Task: estimate the ML-r2SCAN+U+rVV10 result for monoclinic Br$_{8}$Pb$_{3}$Tl$_{2}$ in Cm, No. 8.
Answer: mean electron effective mass 0.7 electron masses